compound  symmetry  method  remark  highest-frequency Γ mode without LO–TO splitting [cm⁻¹]
monoclinic Ba2Si6Ge2Se9S9  P2_1, No. 4  ML-DFT (r2SCAN)  without LO-TO splitting  569
tetragonal Ag3Ga4Zn7Mn  P4/mmm, No. 123  ML-DFT (r2SCAN)  without LO-TO splitting  224